Predictions of a model fitted to DFT for known or invented materials.

TiS₄ (C2/c) by ML-r2SCAN+rVV10 and PBEsol+U -> high-frequency dielectric constant ε∞ 9
WIr/silicon(100) by ML-r2SCAN with HSE06 band edges (remark: this method failed a lab check) -> n-SBH 0.6 eV
amorphous Hf₀.₇₃K₀.₂₇O₀.₇₁₆N₀.₅₈₆ by ML-r2SCAN with HSE06's shift (remark: a learned potential made the glass; this method failed a lab check) -> predicted optical gap E_opt from Tauc extrapolation 3.3 eV
Y4MgAg3 (Pmmm), Mg and Ag on each other's sites, charge: 0 by ML-r2SCAN -> site-exchange energy for two neighboring atoms 0.1 eV